Surrogate-model predictions

formula & method & remark & work of separation W_sep [J m⁻²] \\
\hline
Zr₅Al₃C (101̄1) grown on Lu (101̄1) & surrogate r2SCAN+rVV10 & - & 3.09 \\
I4/mmm TaNi2(001) on P6/mmm TaB2(0001) & surrogate r2SCAN+rVV10 & - & 5.33 \\
Pm-3m ScPt3(100) on Fm-3m Pd(111) & surrogate r2SCAN+rVV10 & - & 4.24 \\
RuO₂ (110) grown on TiSe₂ (0001) & surrogate r2SCAN+rVV10 & - & 0.41 \\
Ti₅Si₄ (100) grown on YSF (0001) & surrogate r2SCAN+rVV10 & this method failed a lab check: work of separation & 1.33 \\
Hf₂S (101̄0) grown on cubic ZnS (111)A & surrogate r2SCAN+rVV10 & this method failed a lab check: work of separation & 1.6 \\
LiZn (100) grown on Mo₃B₂ (201) & surrogate r2SCAN+rVV10 & - & 2.74 \\
TeO₂ (101) grown on LaBr₃ (112̄0) & surrogate r2SCAN+rVV10 & - & 0.2 \\
V₅Si₃ (110) grown on Ni₃P (101) & surrogate r2SCAN+rVV10 & - & 4.15 \\
Pd₄S (100) grown on Nb (110) & surrogate r2SCAN+rVV10 & - & 4.49 \\
Be (0001) on C40-structured TaSi₂ (101̄1) & surrogate r2SCAN+rVV10 & this method has passed no lab check, and failed one on pairs that react & 3.06 \\
Dy (101̄0) grown on Cr₃Si (100) & surrogate r2SCAN+rVV10 & - & 3.48 \\
Re (0001) grown on Ti₃AlC₂ (0001) & surrogate r2SCAN+rVV10 & - & 5.21 \\
Ti₃AlN (111) grown on YGe₃ (001) & surrogate r2SCAN+rVV10 & - & 2.86 \\
Na (110) grown on ZrTe₂ (0001) & surrogate r2SCAN+rVV10 & - & 0.99 \\
Fd-3m Mg2GeO4(111) on P3121 BaZnO2(0001) & surrogate r2SCAN+rVV10 & - & 2.09 \\
Bi (0001) on rutile-structured RuO₂ (110) & surrogate r2SCAN+rVV10 & this method has passed no lab check, and failed one on pairs that react & 0.91 \\
Rh (100) grown on TbNiSb (110) & surrogate r2SCAN+rVV10 & this method failed a lab check: work of separation & 3.63 \\
R3m NiS(11-20) on Fm-3m SnTe(100) & surrogate r2SCAN+rVV10 & this method failed a lab check: work of separation & 0.64 \\
P63/mmc ZrNi3(0001) on I-42d CuGaS2(103) & surrogate r2SCAN+rVV10 & this method failed a lab check: work of separation & 2.57 \\
Fm-3m Rb2O(111) on F-43m ZnSe(111)B & surrogate r2SCAN+rVV10 & - & 1.23 \\
AuSn (101̄1) grown on CuAu (101) & surrogate r2SCAN+rVV10 & - & 1.87 \\
hexagonal Si₃N₄ (0001) grown on ε-GaSe (0001) & surrogate r2SCAN+rVV10 & - & 0.44 \\
Ni₃N (112̄1) grown on AlGaN₂ (110) [wurtzite (10-10)] & surrogate r2SCAN+rVV10 & this method failed a lab check: work of separation & 2.32 \\